Properties predicted by machine learning for materials that may not exist (not first-principles results)

Calculations on BaZnF5 in Immm with ML-r2SCAN yield a plasma frequency of 1.73 eV.
Calculations on Fe5NTi6 in #71 with ML-r2SCAN yield a plasma frequency of 3.51 eV.
With ML-r2SCAN, we obtain for Al6C3MgSi9Ti2 in #63 a plasma frequency of 2.81 eV.
With ML-r2SCAN, from the Fermi surface, we obtain for Cu3GaMo6NbTi16 in #123 a mean plasma frequency of 2.95 eV.
Calculations on CrFeB in Pnma with ML-r2SCAN yield a plasma frequency of 2.21 eV.
Calculations on AuErLa5Tl3 in #51 with ML-r2SCAN yield a plasma frequency of 2.13 eV.
With ML-r2SCAN, we obtain for Hf6MnRh5 in #71 a plasma frequency of 4.59 eV.
With ML-r2SCAN, we obtain for Co4Pt7Zr in #2 a plasma frequency of 3.56 eV.
With ML-r2SCAN, we obtain for Ga4LaPt3 in #123 a plasma frequency of 5.66 eV.
With ML-r2SCAN, we obtain for CaCsH9Re in #62 a plasma frequency of 1.02 eV.
Calculations on NV2Zr in #129 with ML-r2SCAN yield a plasma energy in r2SCAN of 3.18 eV.
With ML-r2SCAN+rVV10, from the Fermi surface, we obtain for OSc3Sn in #127 a mean plasma frequency of 2.69 eV.
Calculations on Au3IrZn8 in #69 with ML-r2SCAN yield a plasma frequency of 5.92 eV.
Calculations on NiPtTaTi in #99 with ML-r2SCAN yield a plasma frequency of 4.44 eV.
With ML-r2SCAN, we obtain for SmPd2Si in Pnma a plasma frequency of 2.38 eV.
With ML-r2SCAN, we obtain for Ca2PPd6 in #69 a plasma frequency of 3.76 eV.
With ML-r2SCAN+rVV10, we obtain for CrTe4V in #12 a plasma frequency of 2.76 eV.
Calculations on BiY5Zn2 in #140 with ML-r2SCAN yield a plasma frequency of 1.82 eV.
With ML-r2SCAN, we obtain for Co4Ni2Pd3 in #12 a plasma frequency of 5.53 eV.
With ML-r2SCAN, we obtain for AlAuBaGaIn in #65 a plasma frequency of 4.85 eV.
Calculations on Ca3Pt3Zn in #63 with ML-r2SCAN yield a plasma frequency of 3.62 eV.
Calculations on CoNi2Sn4 in #166 with ML-r2SCAN yield a plasma frequency of 4.39 eV.
Calculations on YCoIn4 in Cmcm with ML-r2SCAN yield a plasma frequency of 3.51 eV.
With ML-r2SCAN, we obtain for FeGeSr2 in #25 a plasma frequency of 1.76 eV.